Q: What does ML-r²SCAN give for tetragonal Sn₂Pt₃PdY₂ [P4/mmm, #123]?
A: The bulk modulus is 129 GPa.

Task: estimate the ML-r²SCAN+rVV10 result for tetragonal Hg₆AgSe₄Br₅ [I4/m, #87].
Answer: bulk modulus 27.1 GPa